Estimates for ideal, clean interfaces

1. Pnma MoGe2(100) on Fd-3m YRh2(111): surrogate r2SCAN+rVV10 work of separation 3.32 J/m²
2. P6/mmm LaZn5(11-21) on R-3c AlF3(01-12): surrogate r2SCAN+rVV10 (remark: this method failed a lab check: work of separation) work of separation 0.77 J/m²
3. LaGaO3(100) with an Au(001) overlayer: surrogate r2SCAN+rVV10 (remark: this method failed a lab check: a work of adhesion's change between two substrates) work of separation 0.99 J/m²
4. I4/mmm TiGa3(001) deposited on F-43m GaP(110): surrogate r2SCAN+rVV10 (remark: this method failed a lab check: work of separation) work of separation 1.76 J/m²
5. P21/c NdCuS2(001) on P-3m1 HfS2(0001): surrogate r2SCAN+rVV10 work of separation 0.32 J/m²
6. P4/mcc TaTe4(100) on Pnma BiF3(010): surrogate r2SCAN+rVV10 (remark: this method failed a lab check: work of separation) work of separation 0.26 J/m²
7. Fm-3m MgS(100) on P63mc MgTe(11-20): surrogate r2SCAN+rVV10 work of separation 0.29 J/m²
8. P63/mmc Pm(0001) deposited on P63/mmc Sc2O2S(0001): surrogate r2SCAN+rVV10 (remark: this method failed a lab check: work of separation) work of separation 1.97 J/m²
9. Fm-3m Pt(110) deposited on R-3m NaErS2(10-14): surrogate r2SCAN+rVV10 (remark: this method failed a lab check: work of separation) work of separation 2.01 J/m²
10. C2221 Y3TaO7(010) deposited on Pmc21 AlGaN2(100) [wurtzite (11-20)]: surrogate r2SCAN+rVV10 work of separation 1.6 J/m²
11. Pnma SrHfO3(001) deposited on P31c Si3N4(10-10): surrogate r2SCAN+rVV10 work of separation 3.67 J/m²
12. Pm-3m ScPt(111) deposited on Fm-3m Na2S(111): surrogate r2SCAN+rVV10 (remark: this method failed a lab check: work of separation) work of separation 1.38 J/m²
13. P63/mmc GaS(0001) deposited on 4H SiC(0001)B: surrogate r2SCAN+rVV10 work of separation 0.58 J/m²
14. R-3m Ba3As2O8(01-12) on F-43m SiGe(110): surrogate r2SCAN+rVV10 work of separation 1.03 J/m²
15. I-4 Cu2ZnSnS4(100) on I41/a BaWO4(001): surrogate r2SCAN+rVV10 work of separation 0.43 J/m²
16. Fd-3m TiW(100) [bcc (100)] deposited on Fd-3m Si(100): surrogate r2SCAN+rVV10 (remark: this method failed a lab check: work of separation) work of separation 3.8 J/m²
17. Pm-3m Cu3Au(110) deposited on Ibam Ba2ZnSb2(011): surrogate r2SCAN+rVV10 (remark: this method failed a lab check: work of separation) work of separation 1.76 J/m²
18. P21/c Pd7Se2(001) deposited on R-3m RbLaO2(10-14): surrogate r2SCAN+rVV10 (remark: this method failed a lab check: work of separation) work of separation 1.11 J/m²
19. La(001) on Ta-ended Ta2N(0001) (ε-Fe2N structure): surrogate r2SCAN+rVV10 (remark: this method has passed no lab check, and failed one on pairs that react) work of separation 2.96 J/m²
20. I-42m Cu2CdGeTe4(001) on P4/nmm LaCuOS(001): surrogate r2SCAN+rVV10 work of separation 0.9 J/m²
21. Zr-terminated SrZrO3(101) with a Pt(111) overlayer: surrogate r2SCAN+rVV10 (remark: this method failed a lab check: a work of adhesion's change between two substrates) work of separation 1.43 J/m²
22. Pnma NiSi(001) deposited on Fm-3m NaF(100): surrogate r2SCAN+rVV10 (remark: this method failed a lab check: work of separation) work of separation 0.59 J/m²
23. P63/mmc Ru(10-11) deposited on Fd-3m LuIr2(111): surrogate r2SCAN+rVV10 work of separation 4.83 J/m²
24. Fm-3m Ag(100) deposited on C2/m Pt3Si(110): surrogate r2SCAN+rVV10 work of separation 2.7 J/m²
25. Pm-3m Ni3Si(111) on P63/mmc BaAgSb(0001): surrogate r2SCAN+rVV10 (remark: this method failed a lab check: work of separation) work of separation 0.92 J/m²
26. I4/mmm WSi2(101) deposited on P4/mmm NbIr(100): surrogate r2SCAN+rVV10 work of separation 4.69 J/m²
27. F-43m NiMnSb(100) deposited on P6/mmm YSi2(11-20): surrogate r2SCAN+rVV10 work of separation 2.74 J/m²
28. I4/mcm Cr5B3(101) on F-43m GaP(110): surrogate r2SCAN+rVV10 (remark: this method failed a lab check: work of separation) work of separation 2.94 J/m²
29. Pnma SrNbO3(010) on Fm-3m Pd(100): surrogate r2SCAN+rVV10 work of separation 3.25 J/m²
30. N-terminated Ti3AlN(111) with a Pd(001) overlayer: surrogate r2SCAN+rVV10 (remark: this method has passed no lab check, and failed one on pairs that react) work of separation 3.96 J/m²
31. P63/mmc NiAs(10-10) deposited on R-3m Bi2Se3(0001): surrogate r2SCAN+rVV10 (remark: this method failed a lab check: work of separation) work of separation 0.3 J/m²
32. R-3m BaNiF6(10-10) deposited on P63mc CdS(11-20): surrogate r2SCAN+rVV10 work of separation 0.5 J/m²